Task: estimate the ML-HSE06 result for Ca4Ac2Sc5GaO16 [R-3].
Answer: electronic dielectric constant 3.9

Task: estimate the ML-r2SCAN result for Rb4Sr2ZrNbO7N [Pc].
Answer: high-frequency dielectric constant ε∞ (r2SCAN) 3.5